Within ML-DFT-r2SCAN, glassy cobalt-calcium (76 at.% Co and 24 at.% Ca) (remark: a learned potential made the glass) is found to have a ΔE_form of 0.12 eV per atom.
Within ML-r2SCAN+rVV10, F-43m GaAs(110) on Pm-3m BaSnO3(100) (remark: this method failed a lab check) is found to have a work of separation of 0.92 J/m2.
The cesium vacancy (V_Cs) in CsKSSe2Sn in C2/m, #12 was studied in ML-DD-RSH-CAM (remark: further charges may be stable), where its (+/0) level relative to the valence band maximum equals 0.90 eV.
P on Si's site in Cu2HgSiS4 in Pmn21 was studied in ML-r2SCAN with HSE06 band edges (remark: further charges may be stable), where its (+/0) level relative to the valence band maximum equals 1.56 eV.